Y4AsSe3 (Cmmm); ML-DFT-r2SCAN; phonon-limited resistivity at 300 K: 29.2 μΩ cm
ordered Ba1.5Ca0.5Pd (C2/m, No. 12); ML-DFT-r2SCAN; phonon-limited resistivity at 300 K: 43.0 μΩ cm
Nb3Fe8Ga (R-3, No. 148); ML-DFT-r2SCAN; phonon-limited resistivity at 300 K: 80 μΩ cm
In3S4 (Cmmm, No. 65); ML-DFT-r2SCAN; phonon-limited resistivity at 300 K: 51 μΩ cm
Ca8P2N3 (C2/m, No. 12); ML-DFT-PBEsol; phonon-limited resistivity at 300 K: 71 μΩ cm
U3Be2N (P-3m1, No. 164); ML-DFT-r2SCAN; phonon-limited resistivity at 300 K: 64 μΩ cm
Lu5S8 (C2/m, No. 12); ML-DFT-r2SCAN; phonon-limited resistivity at 300 K: 75 μΩ cm
LaTi2 (P6_222, No. 180); ML-DFT-r2SCAN; phonon-limited resistivity at 300 K: 162 μΩ cm
Ba3GdO (P2_1/m, No. 11); ML-PBEsol+SOC; phonon-limited resistivity at 300 K: 123 μΩ cm
Fe2SnP (Pmmn, No. 59); ML-DFT-r2SCAN; phonon-limited resistivity at 300 K: 38.2 μΩ cm
Mn6B (C2/c, No. 15); ML-DFT-r2SCAN; phonon-limited resistivity at 300 K: 111 μΩ cm
CaSn (P6_3/mmc, No. 194); ML-PBEsol+SOC; phonon-limited resistivity at 300 K: 48 μΩ cm